Values estimated by a neural network for known or invented materials (not first-principles results)

Pb(OH)Cl in Pnma / ML-DFT (r2SCAN) / optical index n: 2.06